Estimated by a model fitted to DFT

Calculations on the Na_i defect as a nearest neighbour of the Ge monovacancy in SiGe, ordered as zinc blende (the real alloy is random) with ML-predicted HSE06 (remark: shallow levels aren't counted) yield a thermodynamic 0/-1 level above the valence band of 0.35 eV.

With ML-predicted HSE06, we obtain for substitutional silver on the carbon sublattice next to oxygen in place of one silicon atom in 4H-SiC (remark: shallow levels aren't counted) a transition level above valence band (+1/0) of 1.05 eV.

With ML-HSE06, we obtain for substitutional carbon on the oxygen sublattice beside a beryllium atom occupying a silicon site in α-quartz SiO2 (remark: shallow levels aren't counted) a position of the +2/+1 level above the VBM of 2.88 eV.

Calculations on Hf on Al's site next to interstitial vanadium (V, which isn't a vacancy) in wurtzite AlN [P63mc] with ML-HSE06 (remark: shallow levels aren't counted) yield a charge-state transition level (4+/3+) referenced to the VBM of 0.96 eV.

Calculations on F on O's site next to interstitial vanadium (V, which isn't a vacancy) in monoclinic HfO2 [P21/c] with ML-predicted DFT-HSE06 (remark: shallow levels aren't counted) yield a (3+/4+) level relative to the valence band maximum of 2.24 eV.

Calculations on Mo at a Ga site next to a Li interstitial in β-Ga2O3 [C2/m] with surrogate HSE06 (remark: shallow levels aren't counted) yield a position of the +2/+1 level above the VBM of 2.72 eV.

With ML-predicted HSE06, we obtain for the nearest-neighbour configuration of Ge at a site normally held by In and K on the In sublattice in cubic InP [F-43m] (remark: shallow levels aren't counted) a +1/0 ionization level above the VBM of 0.25 eV.

Calculations on the N monovacancy in the first coordination shell of one O atom in an interstitial position in β-Si3N4 with surrogate HSE06 (remark: shallow levels aren't counted) yield a position of the +1/-1 level above the VBM of 1.88 eV.

Calculations on Sn substituting for Zr and C on the Zr sublattice side by side in monoclinic ZrO2 [P21/c] with ML-predicted HSE06 (remark: shallow levels aren't counted) yield a E(0/-2) − E_VBM of 3.92 eV.

Calculations on the Al_Ge-Ti_Ge pair in quartz-type GeO2 with estimated HSE06 (remark: shallow levels aren't counted) yield a transition level above valence band (0/-1) of 1.7 eV.

With surrogate HSE06, we obtain for Si at a site normally held by Al and interstitial Cr on neighbouring sites in alpha-Al2O3 [R-3c] (remark: shallow levels aren't counted) a -1/-2 ionization level above the VBM of 7.58 eV.

Calculations on In on C's site next to Mg on C's site in diamond with ML-estimated HSE06 (remark: shallow levels aren't counted) yield a +2/+1 thermodynamic level (from VBM) of 0.43 eV.